Machine-learning estimates, not calculations

Within estimated r2SCAN+rVV10, an orthorhombic CuTe(001)/hexagonal Si3N4(10-10) stack (remark: this method failed a lab check: work of separation) is found to have a work of separation (WoS) of 0.47 J/m2.